# Machine-learning estimates for real and hypothetical materials (not simulated directly)

* Pd5RhTe12 [C2/m]: ML-r²SCAN+rVV10 shear modulus 23.4 GPa
* Nb3W–a-Al2O3 interface: ML-DFT (r2SCAN) (remark: a learned potential made the glass) unrelaxed work of separation 2.82 J/m²